Read every value below as a machine-learned estimate of what the stated method would give, not as a calculation or measurement. Some random noise has been added.

Note that the estimated HSE06 pairing energy (isolated neutral defects minus neutral pair, positive if bound) for the product of the Na adatom falling into a single Mo vacancy in monolayer MoTe2 is 1.5 eV.
The table lists the estimated HSE06 pairwise binding energy for a single Ga atom replacing W and the S monovacancy on neighbouring sites in monolayer WS2 (remark: all defects neutral) as about 1.5 eV.
Within estimated HSE06, the defect-pair binding energy (all species neutral, positive for attraction) for an extra S atom between lattice sites and a single C interstitial side by side in bixbyite Sc2O3 comes to about 2.0 eV.
Estimated binding energy (separated minus paired, all defects neutral) for the nearest-neighbour configuration of substitutional Sb on the Zr site and S on the O sublattice in ZrSiO4 (I41/amd) (estimated HSE06): 0.7 eV.
Note on InP with a single Cd atom replacing In sitting right next to substitutional Te on the P site: pair stabilization energy (energy saved by combining two neutral defects into a neutral complex) with estimated HSE06 is 1.7 eV.
Within estimated HSE06, the defect-pair binding energy for the Si-on-W substitution immediately neighbouring an added Ti atom on top of the layer in monolayer WS2 (remark: all defects neutral) comes to 3.86 eV.
